Estimates, from a fitted model

For each compound: ML-estimated heat conductivity [W/(m K)]; ML-estimated Young's modulus [gigapascals]; ML-estimated Hill shear modulus [GPa]; ML-estimated highest phonon frequency [cm-1]; ML-estimated temperature of fusion [K]
Si3Ni3Sb4, 12.2, 133, 51, 372, 1090
Mg3Ga2Te6, 1.82, 36.4, 13.8, 289, 1047
NiGeS (Pbca), 5.6, 166, 66, 366, 1194
Y0.94Sc0.06VO4, 8.6, 139, 52, 893, 2050
SrZnNi(PO4)2, 2.27, 115, 45.5, 1176, 1539
Mg4SnS6 (Cc), 1.69, 79, 31.3, 389, 1419
Zr0.486Si0.324Se2, 1.63, 45.1, 18.1, 478, 1249
Ba0.95Mg0.05Ga2GeS6, 0.94, 59, 22.1, 441, 1257
GeTe3Pd, 1.79, 37.9, 14.4, 267, 896
Ca3KO9Te2, 2.09, 134, 52, 782, 1834
NiAu2, 103, 122, 43.2, 200, 1302
Al0.04Ga0.96N, 54, 279, 116, 709, 2218
P2S4Pb, 1.11, 34.9, 14.3, 545, 811
K4Na3Sc3Si10O28, 2.17, 99, 40.8, 1093, 1500
SrMg2Bi2, 3.82, 59, 24.6, 223, 1251
Ge0.6Sn2.4AsP2, 7.8, 80, 31.8, 306, 826